Surrogate-model predictions for known or invented materials (not calculations).

rhombohedral barium titanate (11-20)/beryllium oxide (10-10) interface by ML-r2SCAN+rVV10 (remark: this method failed a lab check) -> work of separation 1.18 J/m²
amorphous C45B36Ti19 at 2.035 g/cm³ by ML-r2SCAN+rVV10 (remark: a learned potential made the glass) -> formation energy -0.04 eV/atom
thallium titanium sulfide Tl2TiS3 (C2/c), Ti self-interstitial (Ti_i) by ML-r2SCAN+rVV10 with HSE06 band edges (remark: further charges may be stable) -> transition level above valence band (+1/0) 1.53 eV
yttrium hafnium tungsten nitride Y7HfW4N16 (P-1), (02-1) surface by ML-r²SCAN -> ionization energy 3.55 eV
NiTi4(PSe4)6 (R-3) by ML-r2SCAN+U and HSE06 -> electronic permittivity 7.93
ZrSc2Ag3Pd7Se2 (Pmm2) by ML-r²SCAN -> bulk modulus 112 GPa
magnesium copper gallium sulfide MgCu2GaS4 (I-42m) by ML-r²SCAN -> bulk modulus 77 GPa
Ca2Mn2CuNiC2 (P3m1) by ML-r²SCAN -> shear modulus 43.6 GPa